Machine-learning estimates, not calculations

ML-r2SCAN+rVV10 gives the cubic MgPd (100)/tetragonal SrO2 (001) interface (remark: this method failed a lab check: work of separation) a work of separation of 5 J m-2.

ML-r2SCAN+rVV10 predicts that the tetragonal Co2B (101)/orthorhombic YGe3 (010) interface has a work of separation of 3.66 J m-2.

ML-r2SCAN+rVV10 gives P4/mmm NbRu(110) on P-3m1 Sc2C(01-11) a work of separation of 3.36 J m-2.

ML-r2SCAN+rVV10 gives the cubic YSe (100)/tetragonal AlInP2 (001) [zincblende (100)] interface (remark: this method failed a lab check: work of separation) a work of separation of 1.12 J m-2.

ML-r2SCAN+rVV10 gives Pm-3m SrZrO3(110) on P63/mmc WSe2(0001) a work of separation of 0.35 J m-2.

ML-r2SCAN+rVV10 predicts that the Sr (001)/rock salt-structured CaO (110) interface (remark: this method failed a lab check: a work of adhesion's change between two substrates) has a work of separation of 1.1 J m-2.

ML-r2SCAN+rVV10 predicts that the hexagonal Nb4AlC3 (0001)/hexagonal BaAg5 (11-21) interface has a work of separation of 2.57 J m-2.

ML-r2SCAN+rVV10 predicts that the Be (0001)/Co2Si-structured Ni2Si (210) interface (remark: this method has passed no lab check, and failed one on pairs that react) has a work of separation of 3.78 J m-2.

ML-r2SCAN+rVV10 predicts that the tetragonal MgF2 (101)/trigonal SrMg2Sb2 (0001) interface has a work of separation of 0.61 J m-2.

ML-r2SCAN+rVV10 gives the orthorhombic CoGe2 (110)/orthorhombic Cu3Sn (100) interface a work of separation of 2.31 J m-2.

ML-r2SCAN+rVV10 predicts that R-3m BaTiF6(11-20) on R-3m CdCN2(01-12) has a work of separation of 0.44 J m-2.

ML-r2SCAN+rVV10 predicts that the cubic InP (111)A/cubic GeTe (111) interface has a work of separation of 1.03 J m-2.

ML-r2SCAN+rVV10 predicts that the orthorhombic PdGe (101)/hexagonal SrAgP (10-10) interface (remark: this method failed a lab check: work of separation) has a work of separation of 1.32 J m-2.

ML-r2SCAN+rVV10 predicts that the orthorhombic Pd2B (101)/tetragonal Ti3Ge (101) interface has a work of separation of 3.63 J m-2.

ML-r2SCAN+rVV10 gives the cubic ScS (100)/tetragonal SrMoO4 (001) interface (remark: this method failed a lab check: work of separation) a work of separation of 1.34 J m-2.

ML-r2SCAN+rVV10 predicts that the tetragonal TaAs (001)/orthorhombic DyCl3 (001) interface (remark: this method failed a lab check: work of separation) has a work of separation of 0.64 J m-2.